Machine-learning estimates for materials that may not exist (not calculations)

[ML-r²SCAN] rhombohedral Cu1 Eu1 Pt3 Sn6 (space group R-3m): predicted band gap = 0.00 eV
[ML-r2SCAN+rVV10 with HSE06 band edges] cubic GaAs(100)/orthorhombic Bi2TeO6(010): valence offset (film less substrate) = 2.30 eV
[ML-HSE06 + spin-orbit coupling] In0.5Al0.1875Ga0.3125P–Ge0.90625Si0.09375 heterointerface, (110) orientation, at the in-plane lattice constant of GaAs (remark: this method failed a lab check): hole barrier from the first layer into the second = -1.07 eV
[an ML model of a dielectric-dependent hybrid + spin-orbit coupling] β-AlGa0.75In0.25O3–β-Al0.75In0.5Ga0.75O3 heterointerface, (001) orientation, at the in-plane lattice constant of β-Al0.25In0.25Ga1.5O3 (remark: this method failed a lab check): hole barrier from the first layer into the second = -0.20 eV
[an ML model of a dielectric-dependent hybrid + spin-orbit coupling] SrGeO3/K0.5Ag0.5Ta0.25Nb0.75O3 on NdGaO3(001) (remark: this method failed a lab check): hole barrier from the first layer into the second = -0.41 eV
[ML-HSE06 + spin-orbit coupling] Ge0.71875Si0.28125–Ge0.875Si0.125 heterointerface, (001) orientation, at the in-plane lattice constant of GaAs (remark: this method failed a lab check): electron barrier from the first layer into the second = 0.09 eV
[ML-r2SCAN and r2SCAN+rVV10] SrCa5Se6 (space group C2/m): static permittivity = 10.9
[ML-revTPSS] hexagonal N6 Nb1 Ta3 (space group P63/mcm): predicted band gap = 0.00 eV
[ML-r²SCAN] monoclinic Ba1 Lu1 O6 Ti1 Y1 (space group Pc): bulk modulus = 157 GPa
[ML-r2SCAN with hybrid band edges] amorphous Hf0.6Sc0.4O0.97Si0.42 on 4H-SiC (remark: a learned potential made the glass; this method failed a lab check): electron barrier = 0.39 eV
[ML-r2SCAN+rVV10] In2TeS2 (space group I41md) (remark: without LO-TO splitting): top optical phonon = 339 cm-1
[ML-r²SCAN] cubic Al1 Ba2 Er1 Ga2 (space group Im-3m): phonon-limited resistivity at 300 K = 95 μΩ cm
[ML-r²SCAN] monoclinic Au3 Gd1 Lu2 O11 Pb1 (space group P21/m): predicted band gap = 1.36 eV
[ML-r²SCAN] FeNi8 (space group Cmmm), (201) surface: work function = 4.89 eV
[ML-r²SCAN] orthorhombic Ru1 Ta3 W2 (space group Cmm2): plasma frequency = 5.27 eV
[ML-r²SCAN] tetragonal Al4 Mn1 Ni1 Rh2 (space group P4/mmm): shear modulus = 78 GPa